Machine-learning estimates, not calculations

When C on Si's site next to Cl on Si's site in 3C-SiC (space group F-43m) is calculated with surrogate HSE06, the complex binding energy for p-type limit, EF = Ev (positive if bound) is 0.44 eV.